* Sn3Hf in contact with HfO2: ML-r2SCAN (remark: a learned potential made the glass; this method failed a lab check) effective workfunction Φ_eff 3.97 eV
* RuErSi4 [No. 55]: ML-r2SCAN G-modulus 94 GPa
* Cu7Sc9B3C28N33 [No. 127]: ML-r2SCAN static dielectric constant κ 7.5
* SrCl2(110) on Si(110): ML-r2SCAN+rVV10 (remark: this method failed a lab check) work of separation 0.49 J/m2
* Si3Ge(110) [diamond structure (100)] on ZnAs(100): ML-r2SCAN+rVV10 (remark: this method failed a lab check) work of separation 1.58 J/m2
* Ru2TcNb16Mg(411) [No. 139]: ML-r2SCAN WF 3.99 eV
* Bi2Sn2Mg8As [No. 166]: ML-r2SCAN ωp 3.01 eV
* Sn(100) on MgSiN2(100) (β-NaFeO2 structure): ML-r2SCAN+rVV10 (remark: this method failed a lab check) work of separation 1.25 J/m2
* Ca2SeS [R-3m], interstitial Ca, in the growth that favours it most: ML-r2SCAN+rVV10 with HSE06 band edges (remark: further charges may be stable) formation energy with the Fermi level at midgap 2.02 eV
* Au3Co3Sc2Hf4Sr6N5 [No. 164]: ML-r2SCAN bulk modulus 88 GPa
* Ta2CaLi6SrO10 [No. 2]: ML-HSE06 predicted electronic band gap 5.65 eV
* amorphous Se57Zn43 oxide: ML-r2SCAN (remark: a learned potential made the glass) ε(0) 9.7